Output of a DFT surrogate for real and hypothetical materials (not calculations)

Crystal & Space group & Functional & E_coh [eV per atom] \\
\hline
PtGeSb2 & P21/c & ML-r²SCAN+rVV10 & 4.26 \\
SrLa3SbTe3 & P-3m1 & ML-r²SCAN+rVV10 & 4.92 \\
Li3Zn2Al & P-3m1 & ML-DFT (r2SCAN) & 2.06 \\
NaBaKGeO4 & R3m & ML-DFT (r2SCAN) & 4.60 \\
Au5Bi2Sb2 & C2/m & ML-DFT (r2SCAN) & 2.99 \\
BaPdCuSc & Pmm2 & ML-DFT (r2SCAN) & 3.91 \\
LiAgPdF5 & C2/c & ML-DFT (r2SCAN) & 3.43 \\
Rb2Pt3S4 & Fmmm & ML-r²SCAN+rVV10 & 4.40 \\